Values estimated by a neural network.

When FeMo2V [F-43m] is calculated with ML-r2SCAN meta-GGA, the interband contribution to ε2 at 0.5 eV is 82.
We ran ML-r2SCAN meta-GGA on Hf3Fe6Pt3O20 [R3m] (at 300 K) and found that its median phonon mean free path for heat conduction is 50 nm.
We ran ML-r²SCAN+rVV10 and r²SCAN on GaInTe4Tl2 [C2/c] and found that its electron polaron effective mass is 0.346 m₀.
When NiMoGe2O8 [I-4m2] is calculated with ML-HSE06 hybrid DFT, the estimated lowest direct bandgap is 2.92 eV.
When InRe3Sc4 [Im-3m] is calculated with ML-r2SCAN meta-GGA, the density of states at the Fermi energy is 0.81 per eV per atom.
When Cu2GeS3SeZn [Cm] is calculated with ML-r2SCAN meta-GGA, the below-gap reflectance is 0.243.
We ran ML-r²SCAN+rVV10 on Ag3Se2Te2V [P43] (300 K) and found that its median phonon mean free path for heat conduction is 44 nm.
When AlCu2LaZn [I4mm] is calculated with ML-r²SCAN+rVV10, the average volume per atom is 18.3 Å^3/atom.
We ran ML-r2SCAN meta-GGA on SrP2TeO8 [P21/c] and found that its single-crystal elastic constant C33 is 103 GPa.
When LiMn4Na11O16 [I-42m] is calculated with ML-r²SCAN+U shifted to the HSE06 gap, the Abbe number (νd) is 17.3.
We ran ML-r2SCAN meta-GGA on In2Ti3 [R-3m] and found that its reflectance at 633 nm is 54.7 %.
When ordered WSe0.8S1.2 [R3m] is calculated with ML-r²SCAN and r²SCAN+rVV10, the lattice contribution to the permittivity ε_latt is 0.098.